Approximate values from a learned model for real and hypothetical materials (not calculations):

compound & space group & system & theory & remark & result \\
\hline
TaC (100)/monolayer ZrS$_{3}$ & - & - & ML-r²SCAN+rVV10 & - & unrelaxed work of separation 0.85 J/m² \\
B6CuNiSc & Pm & - & ML-DFT-r2SCAN & - & shear modulus 135 GPa \\
SiGe (28.125% Ge)–SiGe (96.875% Ge) heterointerface, (110) orientation, at the in-plane lattice constant of Ge & - & - & ML-HSE06 + SOC & this method failed a lab check & electron barrier from the first layer into the second 0.28 eV \\
Ru-terminated RuSi (111) covered by Ru (0001) & - & - & ML-r²SCAN+rVV10 & this method failed a lab check & work of separation 4.26 J/m² \\
crystalline PdC/Al$_{2}$O$_{3}$ stack, with 7 interfacial O atoms per nm² & - & - & ML-DFT-r2SCAN & a learned potential made the glass; this method failed a lab check & effective work function 5.38 eV \\
YHf4N4 & C2/m & (101) surface & ML-r²SCAN+rVV10 & - & work function 2.75 eV \\
β-Al$_{0.5}$In$_{0.25}$Ga$_{1.25}$O$_{3}$–β-AlGaO$_{3}$ heterointerface, ($\bar{2}$01) orientation, at the in-plane lattice constant of β-Al$_{1.5}$Ga$_{0.5}$O$_{3}$ & - & - & an ML model of a dielectric-dependent hybrid + SOC & this method failed a lab check & electron barrier from the first layer into the second 0.72 eV \\
PdCoO$_{2}$ (01$\bar{1}$2) covered by Co (0001) & - & - & ML-r²SCAN+rVV10 & this method failed a lab check & work of separation 2.57 J/m² \\
(11$\bar{1}$) monoclinic Ga$_{3}$YN$_{4}$ surface & Cm & - & ML-DFT-r2SCAN & - & surface energy 1.13 J/m2 \\
InGaP (50% In)–GaAsP (75% P) heterointerface, (110) orientation, at the in-plane lattice constant of GaAs & - & - & ML-HSE06 + SOC & this method failed a lab check & hole barrier from the first layer into the second -0.22 eV \\
Cu alloyed with Rh (T = 850 K) & - & - & ML-DFT-r2SCAN & - & free energy of segregation to grain boundaries -0.13 eV \\
(110) orthorhombic CaSiB$_{6}$ surface & Cmce & from the bulk band edges & ML-DFT-r2SCAN & - & ionization energy 4.52 eV \\
InGaAs (43.75% In)–InGaP (43.75% In) heterointerface, (001) orientation, at the in-plane lattice constant of GaP$_{0.5}$Sb$_{0.5}$ & - & - & ML-HSE06 + SOC & this method failed a lab check & hole barrier from the first layer into the second 0.40 eV \\
rhombohedral Mo$_{3}$Mg$_{2}$O$_{8}$ & R3m & - & ML-r²SCAN+rVV10 & - & energy of formation -2.38 eV/atom \\
Cs2TaAt2Cl4 & I4/mmm & - & ML-r²SCAN+rVV10 & - & plasma frequency 1.20 eV \\
CaBiZnVO6 & Pnma & (100) surface & ML-DFT-r2SCAN & - & ionization energy 6.84 eV \\
TaB$_{2}$ contact on Si (110), with segregated S & - & - & ML-r²SCAN with HSE06 band edges & this method failed a lab check & electron barrier 0.30 eV \\
(010) orthorhombic ScGe$_{2}$ surface & Cmcm & - & ML-DFT-r2SCAN & - & adsorption energy of O by r2SCAN -1.03 eV \\
monoclinic Al$_{4}$LaSi$_{3}$ & P2$_{1}$/c & - & ML-DFT-r2SCAN & - & shear modulus 41.9 GPa \\
KBO2 & P21 & - & ML-DFT-r2SCAN & - & energy of formation -2.43 eV/atom \\
tetragonal Lu$_{2}$Sr$_{3}$O$_{6}$ & I4/mmm & - & ML-DFT-HSE06 & - & electronic permittivity 3.46 \\
Zr5Al3In2Pd5 & Amm2 & - & ML-DFT-r2SCAN & - & plasma frequency 2.36 eV \\
Er contact on GaN (10$\bar{1}$0) & - & - & ML-r²SCAN with HSE06 band edges & this method failed a lab check; 4f levels left out & electron barrier 0.67 eV \\
Ca3Pd4Bi8 & Pbam & - & ML-r²SCAN+rVV10 & - & bulk modulus 60 GPa \\